Values estimated by a neural network for materials that may not exist (not first-principles results):

| compound | space group | system | method | remark | result |
|---|---|---|---|---|---|
| tetragonal NaLiSc8Ni6Ge2 | P4/nmm, tetragonal | - | ML-DFT-r2SCAN | - | unscreened plasma frequency 2.98 eV |
| rhombohedral rubidium triiodoplumbate | R3c, rhombohedral | (11-20) slab | ML-r2SCAN+rVV10 | - | specific surface energy 0.20 J/m² |
| hexagonal cadmium(II) telluride | P6_3mc, hexagonal | point defect As(Te), growth conditions giving the lowest defect formation energy | ML-r2SCAN+rVV10 with HSE06 band edges | further charges may be stable | defect formation enthalpy with the Fermi energy at midgap 0.42 eV |
| orthorhombic TiSn3O8 | Immm, orthorhombic | point defect V(O)×, at the O-rich extreme | ML-DFT-r2SCAN | - | formation energy E_f 4.31 eV |